These calculated values have been blurred a little, so none is exact

With approximate HSE06, we obtain for Al on Hf's site next to Ti on Hf's site in HfO2 [Pca21] a (-2/-3) level measured from the valence band maximum of 5.24 eV.

Calculations on a Ca atom occupying a Ga site next to a Li_i interstitial in wurtzite GaN with approximate HSE06 yield a E(+1/0) − E_VBM of -0.08 eV.

With approximate HSE06, we obtain for the N_O-N_O complex in cubic Y2O3 [Ia-3] a +2/+1 level relative to the VBM of 3.39 eV.

With approximate HSE06, we obtain for N on C's site next to O on C's site in 4H-SiC a position of the +2/+1 level above the VBM of 1.52 eV.